Formula & Symmetry & Case & Theory & Remark & Result \\
\hline
Cd(0001)/Sn-terminated 211 MAX-type Ti2SnC(0001) & - & - & ML-r²SCAN+rVV10 & this method failed a lab check & work of separation 1.20 J m⁻² \\
CuBP metallic glass (atomic ratio Cu:B:P = 71:9:20) & - & - & ML-r2SCAN meta-GGA & a learned potential made the glass & E_form 0.06 eV atom⁻¹ \\
Ti3C2Cl2/InSe monolayer junction & - & - & ML-r²SCAN+rVV10 with HSE06 band edges & this method failed a lab check & electron injection barrier 0.56 eV \\
FeCoSiB metallic glass (atomic ratio Fe:Co:Si:B = 55:18:5:22) & - & - & ML-r2SCAN meta-GGA & a learned potential made the glass & mass density (ρ) 7.34 g/cm^3 \\
MgSb7 & Fm-3m & - & ML-r2SCAN meta-GGA & - & enthalpy of formation 0.07 eV atom⁻¹ \\
BaGa4O7 & #62 & - & ML-r2SCAN meta-GGA & without LO-TO splitting & highest-frequency Γ mode without LO–TO splitting 838 cm⁻¹ \\
SrCd7O8 (11-20) & #156 & - & ML-r2SCAN meta-GGA & - & surface formation energy 0.77 J m⁻² \\
BaTb5 (11-21) & #191 & - & ML-r2SCAN meta-GGA & - & E_vac − EF 2.86 eV \\
a-Ge$_{52}$S$_{24}$Zn$_{24}$ & - & - & ML-r²SCAN+rVV10 & a learned potential made the glass & E_form -0.17 eV atom⁻¹ \\
Ba2MnInO6 & #225 & - & ML-r²SCAN+U & - & estimated E_gap 0.00 eV \\
Pd(111)/Ta-terminated TaN(0001) (tungsten carbide type) & - & - & ML-r²SCAN+rVV10 & this method failed a lab check & work of separation 5.81 J m⁻² \\
ZrSiTe4 bilayer & - & - & ML-r²SCAN+rVV10 & this method failed a lab check & work of separation 0.338 J m⁻² \\
CaPdZn4 & #59 & - & ML-r2SCAN meta-GGA & - & enthalpy of formation -0.38 eV atom⁻¹ \\
C15 ScNi2 & - & - & ML-DFT (PBEsol) & - & ρ(300 K) 23.0 μΩ-cm \\
orthorhombic KNbO3(010)/rhombohedral RbTbS2(10-11) junction & - & - & ML-r²SCAN+rVV10 & this method failed a lab check & work of separation 0.72 J m⁻² \\
VSCl & #12 & - & ML-PBE0 & - & optical dielectric constant 5.61 \\
cubic CaO(100)/cubic CaS(100) stack & - & - & ML-r²SCAN+rVV10 with HSE06 band edges & - & valence band offset (CaO relative to CaS) -0.65 eV \\
a-Si17.7Ge7.1Zr5.4Al3.7O66 & - & - & ML-r²SCAN+rVV10 & a learned potential made the glass & E_form -2.81 eV atom⁻¹ \\
SrLaAsS & #160 & strontium-on-lanthanum antisite defect, in the growth that favours it most & ML-r²SCAN with HSE06 band edges & further charges may be stable & formation energy (EF = Eg/2) 0.26 eV \\
YIn2 (010) & #65 & - & ML-RPBE & - & DFT (RPBE) adsorption energy for H* 0.03 eV \\
monolayer WSe2 on RuO2(110) & - & - & ML-r²SCAN+rVV10 & - & unrelaxed work of adhesion 0.42 J m⁻² \\
a-GaSbSe (atomic ratio Ga:Sb:Se = 15:27:58) & - & - & ML-r²SCAN+rVV10 & a learned potential made the glass & mass density (ρ) 5.07 g/cm^3 \\
Mg9MnBi2Pd36 & #123 & neutral magnesium vacancy, Mg-rich & ML-r2SCAN meta-GGA & - & defect formation energy 3.22 eV \\
MgSe2O5 & #115 & at 300 K & ML-r²SCAN+U & - & κL (isotopically pure) 2.93 W/mK \\
C2/c ZrMo2O8(001) on P21/m PbTi3O7(100) & - & - & ML-r²SCAN+rVV10 with HSE06 band edges & - & valence band offset (ZrMo2O8 relative to PbTi3O7) -2.28 eV \\
Al8Tl4GaFe3S20 & #2 & - & ML-r²SCAN, without spin-orbit coupling, averaged at 300 K, over all directions & - & average effective mass of holes 7.9 m_e \\
Ba2SrAlO6 & #225 & - & ML-r²SCAN+U & - & shear modulus of elasticity 45.1 GPa \\
Ti3V2Pt3S3F24 & #8 & - & ML-r²SCAN+U and HSE06 & - & εs 6.8 \\
junction between KNbO3 and PbSnO3 on a (001) Ba0.5Sr0.5HfO3 substrate & - & - & an ML model of a dielectric-dependent hybrid+SOC & this method failed a lab check & conduction band offset (PbSnO3 relative to KNbO3) 0.49 eV \\
Si(001) with a HfC overlayer, with Zn segregation & - & - & ML-r2SCAN meta-GGA & - & interfacial energy 1.32 J m⁻² \\
S dissolved in Ir at 800 K & - & - & ML-r2SCAN meta-GGA & - & intergranular segregation free energy -1.82 eV \\
GaN(0001) with a HfGe overlayer & - & - & ML-r²SCAN with HSE06 band edges & this method failed a lab check & electron injection barrier 0.66 eV \\